Surrogate-model predictions

Formula, Symmetry, System, Method, Remark, (0/+) charge transition level above the VBM [eV]
α-Al2O3, R-3c, Fe on Al's site next to Ge on Al's site, surrogate HSE06, shallow levels aren't counted, 3.65